C5H10BrN3 (P21/c) / ML-r2SCAN+rVV10 / hole mass: 6.9 m_e
Co6NiMn (1 1 0) (P4/mmm) / ML-r²SCAN / work function: 4.38 eV
RuB2 (001) deposited on TiO2 (112) [I41/amd] / ML-r2SCAN+rVV10 with HSE06 band edges (remark: this method failed a lab check) / electron barrier: 0.29 eV
amorphous aluminum magnesium boron silicon oxide (Mg/(Al+Mg+B+Si) = 0.12, B/(Al+Mg+B+Si) = 0.11, Si/(Al+Mg+B+Si) = 0.09) / ML-r2SCAN with HSE06's shift (remark: a learned potential made the glass; this method failed a lab check) / estimated Tauc gap: 5.72 eV